* Pt3Ag on amorphous HfO2: ML-r²SCAN (remark: a learned potential made the glass; this method failed a lab check) effective work function (EWF) 4.7 eV
* crystalline HfZrC2 electrode on a-Al2O3, with 2 interfacial O atoms per nm²: ML-r²SCAN (remark: a learned potential made the glass; this method failed a lab check) effective work function (EWF) 3.7 eV
* Zr3W electrode on a-Al2O3, with 4.5 interfacial O atoms per nm²: ML-r²SCAN (remark: a learned potential made the glass; this method failed a lab check) effective work function (EWF) 3.6 eV
* AlSb on amorphous SiO2: ML-r²SCAN (remark: a learned potential made the glass; this method failed a lab check) effective work function (EWF) 3.8 eV
* largely disordered SrTi electrode on a-Al2O3: ML-r²SCAN (remark: a learned potential made the glass; this method failed a lab check) effective work function (EWF) 3.2 eV
* crystalline WN electrode on a-HfSiO4: ML-r²SCAN (remark: a learned potential made the glass; this method failed a lab check) effective work function (EWF) 4.5 eV
* AlGa on amorphous SiO2: ML-r²SCAN (remark: a learned potential made the glass; this method failed a lab check) effective work function (EWF) 4.1 eV
* Pd3Ca electrode on a-HfSiO4: ML-r²SCAN (remark: a learned potential made the glass; this method failed a lab check) effective work function (EWF) 4.2 eV